ML estimates

When Rh on Ge's site in SrGeF6 (R-3m) is calculated with ML-HSE06 (remark: further charges may be stable), the transition level above valence band (+1/0) is 1.21 eV. We ran ML-r²SCAN with HSE06's shift on amorphous 59ZrO2·41TiO2 (remark: a learned potential made the glass; this method failed a lab check) and found that its predicted Tauc gap is 4.28 eV.